1. LaOBr(001) on top of Sr3Sn2O7(100): ML-r²SCAN+rVV10 with HSE06 band edges valence-band offset (LaOBr minus Sr3Sn2O7) -2.30 eV
2. KMgF3(100) on top of cubic SrSnO3(110): ML-r²SCAN+rVV10 with HSE06 band edges valence-band offset (KMgF3 minus SrSnO3) -2.75 eV
3. GaAs(100) on top of Sc2O3(100): ML-r²SCAN+rVV10 with HSE06 band edges valence-band offset (GaAs minus Sc2O3) 3.69 eV
4. TiO2(112) (I4_1/amd) on top of SiC(110) (F-43m): ML-r²SCAN+rVV10 with HSE06 band edges valence-band offset (TiO2 minus SiC) -2.03 eV
5. Fm-3m NaBr(110) on F-43m SiGe(110): ML-r²SCAN+rVV10 with HSE06 band edges valence-band offset (NaBr minus SiGe) -3.57 eV
6. SrCN2(01-12) on top of Sr2In2O5(100), lattice match 2: ML-r²SCAN+rVV10 with HSE06 band edges valence-band offset (SrCN2 minus Sr2In2O5) -0.37 eV
7. hexagonal CdSe(10-10) on top of hexagonal GaN(10-10): ML-r²SCAN+rVV10 with HSE06 band edges valence-band offset (CdSe minus GaN) 0.67 eV
8. Pnma Mg2SiO4(100) on I-42m Cu2CdSnS4(103): ML-r²SCAN+rVV10 with HSE06 band edges valence-band offset (Mg2SiO4 minus Cu2CdSnS4) -2.14 eV